# Properties predicted by machine learning (not first-principles results)

Cd4 Mg1 S5 (I-4, #82), interstitial S (S(i))
functional: ML-DFT-HSE06
remark: further charges may be stable
transition level above valence band (+1/0): 0.57 eV

F12 Ga1 Li1 Mg4 (I4_1md, #109), F vacancy (V(F))
functional: ML-r2SCAN with HSE06 band edges
remark: further charges may be stable
transition level above valence band (+1/0): 6.51 eV

Ga1 Mg2 N4 Sb1 (Pmn2_1, #31), In on the Ga site (In(Ga))
functional: ML-r2SCAN with HSE06 band edges
remark: further charges may be stable
transition level above valence band (+1/0): 0.09 eV

GeO (Pca21), F on O's site
functional: ML-DD-RSH-CAM
remark: further charges may be stable
transition level above valence band (+1/0): 1.99 eV

ScBaIn (F-43m), interstitial Ba
functional: ML-DFT-HSE06
remark: further charges may be stable
transition level above valence band (+1/0): 0.46 eV

Au2 F8 Zn1 (P2_1/c, #14), F vacancy (V(F))
functional: ML-r2SCAN with HSE06 band edges
remark: further charges may be stable
transition level above valence band (+1/0): 1.44 eV

Li4SiO4 (tetralithium orthosilicate) (Cmcm, #63), interstitial O (O(i))
functional: ML-r2SCAN with HSE06 band edges
remark: further charges may be stable
transition level above valence band (+1/0): 1.01 eV

spinel zinc aluminum selenide, Y on the Al site (Y(Al))
functional: ML-r2SCAN with HSE06 band edges
remark: further charges may be stable
transition level above valence band (+1/0): 0.03 eV

Y3ONS2 (C2/m), Sc on Y's site
functional: ML-DD-RSH-CAM
remark: further charges may be stable
transition level above valence band (+1/0): 0.57 eV

As4 Ga1 Sc3 (P-43m, #215), As vacancy (V(As))
functional: ML-r2SCAN+rVV10 with HSE06 band edges
remark: further charges may be stable
transition level above valence band (+1/0): 1.09 eV

F6 Ni1 Pt1 (R-3, #148), F vacancy (V(F))
functional: ML-DFT-HSE06
remark: further charges may be stable
transition level above valence band (+1/0): 1.05 eV

NpI3 (neptunium triiodide) (P2_1/m, #11), I vacancy (V(I))
functional: ML-DFT-HSE06
remark: further charges may be stable
transition level above valence band (+1/0): 1.66 eV

Al3 F7 O1 (R3, #146), interstitial Al (Al(i))
functional: ML-DFT-HSE06
remark: further charges may be stable
transition level above valence band (+1/0): 8.16 eV

Mg3 O4 Zn1 (P4/mmm, #123), Li on the Mg site (Li(Mg))
functional: ML-DD-RSH-CAM
remark: further charges may be stable
transition level above valence band (+1/0): 0.77 eV

Al2O3 (aluminium oxide) (R-3c, #167), Hf on the Al site (Hf(Al))
functional: ML-PBE0
remark: further charges may be stable
transition level above valence band (+1/0): 7.33 eV

Be3 Hg1 Se4 (Pmn2_1, #31), H interstitial defect (H(i))
functional: ML-DFT-HSE06
remark: further charges may be stable
transition level above valence band (+1/0): 1.56 eV

BiVO4 (Cmcm), V on Bi's site
functional: ML-r2SCAN with HSE06 band edges
remark: further charges may be stable
transition level above valence band (+1/0): 2.02 eV

stannite Ag2CdSnS4, vanadium on the Sn site
functional: ML-DFT-HSE06
remark: further charges may be stable
transition level above valence band (+1/0): 0.15 eV

Ca2 Mg1 S3 (Imm2, #44), Fe on the Mg site (Fe(Mg))
functional: ML-DFT-HSE06
remark: further charges may be stable
transition level above valence band (+1/0): 1.14 eV

CdS (cadmium(II) sulfide) (F-43m, #216), F on the S site (F(S))
functional: ML-DFT-HSE06
remark: further charges may be stable
transition level above valence band (+1/0): 2.08 eV

SrMo4O8(MnO4)2 (I-42m), Ga on Mo's site
functional: ML-r2SCAN with HSE06 band edges
remark: further charges may be stable
transition level above valence band (+1/0): 0.95 eV

Nb2 O8 Zn1 Zr1 (P2, #3), N on the O site (N(O))
functional: ML-DD-RSH-CAM
remark: further charges may be stable
transition level above valence band (+1/0): 2.58 eV

Ba2 Nb2 O7 (Cmc2_1, #36), F on the O site (F(O))
functional: ML-DFT-HSE06
remark: further charges may be stable
transition level above valence band (+1/0): 3.77 eV

Cd1 Ge4 Se1 Te4 (P3m1, #156), interstitial Te (Te(i))
functional: ML-DFT-HSE06
remark: further charges may be stable
transition level above valence band (+1/0): 0.31 eV